{"compound": "Ba3Cu4Ge4", "space_group": "Immm", "method": "ML-r2SCAN", "interband imaginary permittivity ε″ at 1 eV": 22.6}
{"compound": "Y6Ge2CoN", "space_group": "No. 87", "method": "ML-r2SCAN", "interband imaginary permittivity ε″ at 1 eV": 22.8}
{"compound": "As5Ga", "space_group": "No. 189", "method": "ML-r2SCAN", "interband imaginary permittivity ε″ at 1 eV": 10.8}
{"compound": "ScNi2Ge3", "space_group": "No. 156", "method": "ML-r2SCAN", "interband imaginary permittivity ε″ at 1 eV": 30.3}
{"compound": "Sc2Rh3AgGa4", "space_group": "No. 11", "method": "ML-r2SCAN", "interband imaginary permittivity ε″ at 1 eV": 35.9}
{"compound": "HfVNP", "space_group": "No. 186", "method": "ML-r2SCAN", "interband imaginary permittivity ε″ at 1 eV": 29.7}
{"compound": "Rb21Ge5O4", "space_group": "No. 82", "method": "ML-r2SCAN", "interband imaginary permittivity ε″ at 1 eV": 4.04}
{"compound": "Sr3Ni4Co2P6", "space_group": "Immm", "method": "ML-r2SCAN", "interband imaginary permittivity ε″ at 1 eV": 23.5}
{"compound": "Ti3MgNiPt2Zn2", "space_group": "Amm2", "method": "ML-r2SCAN", "interband imaginary permittivity ε″ at 1 eV": 39.1}
{"compound": "Mg4RhPd2", "space_group": "No. 65", "method": "ML-r2SCAN", "interband imaginary permittivity ε″ at 1 eV": 36.7}
{"compound": "Ba2Ca15Y4", "space_group": "R-3m", "method": "ML-r2SCAN", "interband imaginary permittivity ε″ at 1 eV": 29.3}
{"compound": "Nb3CrCo2Rh2", "space_group": "No. 47", "method": "ML-r2SCAN", "interband imaginary permittivity ε″ at 1 eV": 46.8}
{"compound": "Ba3Sr3Ca2LaGaB2", "space_group": "No. 123", "method": "ML-r2SCAN", "interband imaginary permittivity ε″ at 1 eV": 24.6}
{"compound": "Pd2RhAl", "space_group": "No. 1", "method": "ML-r2SCAN", "interband imaginary permittivity ε″ at 1 eV": 48.0}
{"compound": "Fe3Co6Be11Al4", "space_group": "No. 25", "method": "ML-r2SCAN", "interband imaginary permittivity ε″ at 1 eV": 31.0}
{"compound": "Nd3InC", "space_group": "No. 221", "method": "ML-r2SCAN", "interband imaginary permittivity ε″ at 1 eV": 19.9}
{"compound": "Sr2Ce2N7", "space_group": "Fd-3m", "method": "ML-r2SCAN", "interband imaginary permittivity ε″ at 1 eV": 10.7}
{"compound": "Mg6Sc4Co15W15", "space_group": "No. 155", "method": "ML-r2SCAN", "interband imaginary permittivity ε″ at 1 eV": 37.5}
{"compound": "CuAg2Al6", "space_group": "Immm", "method": "ML-r2SCAN", "interband imaginary permittivity ε″ at 1 eV": 8.9}
{"compound": "WRh6Pt", "space_group": "No. 12", "method": "ML-r2SCAN", "interband imaginary permittivity ε″ at 1 eV": 90}
{"compound": "SrHf7CoIr7Pd8", "space_group": "Pmmm", "method": "ML-r2SCAN", "interband imaginary permittivity ε″ at 1 eV": 28.7}
{"compound": "SrIrMnAlSn", "space_group": "No. 129", "method": "ML-r2SCAN", "interband imaginary permittivity ε″ at 1 eV": 22.9}
{"compound": "Ba5Ni4In", "space_group": "No. 123", "method": "ML-r2SCAN", "interband imaginary permittivity ε″ at 1 eV": 22.6}
{"compound": "AlHf3N2", "space_group": "No. 194", "method": "ML-r2SCAN", "interband imaginary permittivity ε″ at 1 eV": 31.4}